Learned estimates of DFT results for real and hypothetical materials

According to ML-DFT-r2SCAN, La3NdAm2O12 (R-3m) (remark: 4f levels left out) has a predicted energy gap of 0.64 eV.